Values estimated by a neural network for known or invented materials:

ML-hybrid DFT (HSE06) run on GaSi3N5(0001) (P63/mmc), from the bulk band edges finished: ionization energy = 6.44 eV
ML-r2SCAN+U and HSE06 run on ScAl3Cu2Mo8O28 (C2/m) finished: static dielectric constant = 18.1
ML-HSE06 + spin-orbit coupling run on interface of AlAs1−xPx (x = 0.3125) with AlAs grown on ZnSe(001) (remark: this method failed a lab check) finished: VBO (AlAs0.6875P0.3125 relative to AlAs) = -0.12 eV
ML-HSE06 + spin-orbit coupling run on interface of InxAl1−xSb (x = 0.875) with AlSb grown on GaSb(001) (remark: this method failed a lab check) finished: VBO (In0.875Al0.125Sb relative to AlSb) = 0.65 eV
ML-r2SCAN+rVV10 run on C4H12Cl4S2Zr (Cc) finished: m_e* = 18.4 m_0
ML-r2SCAN+rVV10 run on Sb (R-3m), isolated Sc solute atom finished: solution energy referenced to the solute's elemental chemical potential = -0.68 eV
ML-DFT (r2SCAN) run on BiRh2Sn2 (P4/nmm) finished: Drude plasma energy ħΩ_p = 4.32 eV
ML-DFT (r2SCAN) run on YAl3(BO3)4 (R32) finished: direction-averaged coefficient of linear thermal expansion (CLTE) at room temperature = 4.4 ppm/K